Machine-learning estimates, not calculations

Compound & Space group & Case & Theory & Result \\
\hline
Ga2O3 & C2/m & La on the Ga site paired with a Ga vacancy in charge state -3, β-phase & ML-r2SCAN & hopping barrier for long-range diffusion 2.31 eV \\
Cu2O & Pn-3m & Pd migration by the interstitial mechanism, cuprite, charge +2 & surrogate HSE06 & migration enthalpy 0.97 eV \\
SiC & - & O substituting Si and migrating via a Si vacancy [0], 3C & surrogate HSE06 & migration barrier 7.17 eV \\
Ge & Fd-3m & vacancy-mediated Se diffusion, diamond-cubic, on Ge's site, paired with a vacancy of Ge, charge 0 & estimated r2SCAN & activation energy for migration 1.44 eV \\
zinc-blende AlAs & - & interstitial Ta, q = +5 & ML-r2SCAN & long-range migration barrier 2.35 eV \\
WS2 & P63/mmc & interstitial In, q = +1, bulk 2H & ML-predicted r2SCAN & migration energy 1.39 eV \\
zircon, ZrSiO4 & - & 0 state of C_int & ML-HSE06 & long-range migration barrier 1.47 eV \\
ZrO2 & P42/nmc & interstitial Pd with charge +2, tetragonal & estimated r2SCAN & migration barrier 2.22 eV \\
GaSb & - & Sn_Ga–V_Ga pair, q = 0, zinc-blende & ML-r2SCAN & migration barrier 1.65 eV \\
α-Al2O3 & - & interstitially diffusing Cl, q = +3 & ML-predicted HSE06 & migration enthalpy 2.84 eV \\
zinc-blende GaP & - & F on interstitial sites [+1] & estimated r2SCAN & rate-limiting migration barrier 1.52 eV \\
BeO & P63mc & P_Be bound to a nearest-neighbour Be vacancy in charge state -1, wurtzite & ML-predicted r2SCAN & migration enthalpy 2.54 eV \\